- orthorhombic Cs2 Mg3 S4(310) surface in Ibam, No. 72, from the bulk band edges: ML-r2SCAN+rVV10 ionization potential (IP) 5.1 eV
- KTa0.25Nb0.75O3/BaSnO3 on PbSnO3(001): an ML model of a dielectric-dependent hybrid with spin–orbit coupling (remark: this method failed a lab check) conduction band offset ΔE$_c$ (positive if lower in KTa$_{0.25}$Nb$_{0.75}$O$_3$) -0.1 eV
- amorphous SiO2/HfO2 with an oxide layer of 50% Ta and 50% Zr: ML-r²SCAN (remark: a learned potential made the glass; this method failed a lab check; the HfO2 is largely crystalline) ΔV$_T$ -0.12 V
- glassy Ta$_{0.9}$Al$_{0.1}$O$_x$: ML-r²SCAN (remark: a learned potential made the glass) zero-frequency dielectric constant 17
- Hf$_5$Ga$_3$/AlGaN$_2$(000$\bar{1}$) metal-semiconductor junction: ML-r2SCAN with HSE06 band edges (remark: this method failed a lab check) n-type barrier height 1.7 eV
- LaAg4Ga2 in Cmmm, (010) surface: ML-r²SCAN surface energy 1.0 J m-2
- monoclinic Ag1 Rh1 S4 in P2$_1$/c, No. 14: ML-r²SCAN compression modulus 92 GPa
- trigonal Cs3 O14 V5 in P31m, No. 157: ML-r²SCAN E$_f$ -2.6 eV/atom